Q: What does ML-DFT (r2SCAN) give for Ga3Mg2 (space group Pnma, orthorhombic)?
A: The shear modulus G is 20 GPa.